compound	space group	theory	high-frequency dielectric constant
CsAgBr₂O₆	C2/m	ML-r²SCANh	2.9
TiZrN₂O	C2/c	ML-hybrid DFT (HSE06)	8.0